A fitted model's guesses for real and hypothetical materials:

| compound | space group | method | refractive index |
|---|---|---|---|
| Al5Rh(BO3)6 | P-3 | ML-DFT-HSE06 | 1.8 |
| CaFeOSe | Pnma | ML-HSE06, on the structure from r2SCAN, of the electrons alone, at long wavelengths | 2.2 |